Approximate values from a learned model for real and hypothetical materials

We ran an ML model of a dielectric-dependent hybrid+SOC on the BiLuO3/PbZr0.25Sn0.75O3 heterojunction, pseudomorphic on SrTiO3(001) (remark: this method failed a lab check) and found that its hole barrier from the first layer into the second is 0.60 eV.
We ran ML-DFT-r2SCAN on Y and Ti on each other's sites in LaY7Ti8Si7Ge (space group F-43m) (charge: 0) and found that its energy to exchange two nearby atoms is 0.86 eV.